Machine-learning estimates for known or invented materials

Formula; Symmetry; Theory; rms band velocity at the Fermi level [×10⁵ m/s]
AlIrCuGa; F4̄3m, No. 216; ML-DFT (r2SCAN); 9.0